Surrogate-model predictions

o-HfO₂ [No. 29], Sn–Sr defect pair (Sn_Hf–Sr_Hf); ML-HSE06 (remark: shallow levels aren't counted); transition level above valence band (+1/0): 0.66 eV
4H-SiC [P63mc], Cl on Si's site next to interstitial K; ML-estimated HSE06 (remark: shallow levels aren't counted); transition level below conduction band (0/-1): 0.65 eV